Estimates from a network trained on simulations for real and hypothetical materials (not first-principles results).

| Compound | Symmetry | Functional | Bandwidth of hyperbolic dispersion [eV] |
|---|---|---|---|
| RaCaLaInCu | P$\bar{6}$, #174 | ML-DFT-r2SCAN | 0.00 |
| CeNiCd | P$\bar{6}$2m, #189 | ML-DFT-r2SCAN | 0.00 |
| LaHfZn$_{16}$Ag$_{3}$Rh$_{2}$ | R3m, #160 | ML-DFT-r2SCAN | 0.00 |
| ScTi$_{2}$Co$_{2}$ | P4/mbm, #127 | ML-DFT-r2SCAN | 0.00 |
| La4Cu2Sb8Pd3Pt3 | P-3m1 | ML-DFT-r2SCAN | 0.00 |
| TiPt2Ir | I4/mmm | ML-DFT-r2SCAN | 0.00 |
| SrMgZr$_{2}$ | P6$_{3}$/mmc, #194 | ML-DFT-r2SCAN | 0.00 |
| MnAu$_{3}$Sn$_{4}$ | Cmce, #64 | ML-DFT-r2SCAN | 0.00 |
| Zr$_{10}$Al$_{4}$Co$_{5}$Ge$_{6}$ | Cmmm, #65 | ML-DFT-r2SCAN | 0.00 |
| Ca$_{3}$Al$_{2}$Si$_{4}$ | C2/m, #12 | ML-DFT-r2SCAN | 0.00 |
| CeOsPt$_{2}$ | Pnma, #62 | ML-DFT-r2SCAN | 0.00 |
| La$_{3}$Mg$_{7}$In$_{4}$ | C2/m, #12 | ML-DFT-r2SCAN | 0.00 |
| Li$_{2}$AlGe$_{5}$Pt$_{7}$ | Immm, #71 | ML-DFT-r2SCAN | 0.00 |
| TiPdPtAg | P$\bar{3}$, #147 | ML-DFT-r2SCAN | 0.00 |
| Mg$_{2}$ZnBi | Pmma, #51 | ML-DFT-r2SCAN | 0.00 |
| Ba$_{2}$Pd$_{4}$Cu$_{3}$Ga | P$\bar{4}$m2, #115 | ML-DFT-r2SCAN | 0.00 |